Compound  Space group  Case  Functional  Remark  Result
orthorhombic BiCo2Hf  Pmma  neutral hafnium-site vacancy, Hf-rich regime  ML-r2SCAN+rVV10  -  E_f 3.00 eV
CaIrPtGa2  P4/nmm  -  ML-r2SCAN  -  rigidity modulus 30.5 GPa
cubic GaLa3O6  Ia-3  -  ML-r2SCAN+U  -  bulk modulus B 118 GPa
tetragonal In3Al3Rb4Cs2Se12  I-4  rubidium-site vacancy  ML-r2SCAN+rVV10 with HSE06 band edges  further charges may be stable  acceptor ionization energy (0/-1) 0.73 eV
S0.59Sb0.38Ag0.03 glass  -  -  ML-r2SCAN  a learned potential made the glass  static relative permittivity 19.8
orthorhombic SnNbTa4S12  Immm  -  ML-r2SCAN  -  predicted band gap 0.00 eV
hexagonal InGaO3(11-20) grown on rhombohedral CdCN2(01-12)  -  -  ML-r2SCAN+rVV10 with HSE06 band edges  -  valence band step from CdCN2 to InGaO3 -1.36 eV
Al(001) on CaZrO3(001) (orthorhombic perovskite structure)  -  -  ML-r2SCAN+rVV10  this method failed a lab check  ideal work of separation (W_sep) 1.32 J m⁻²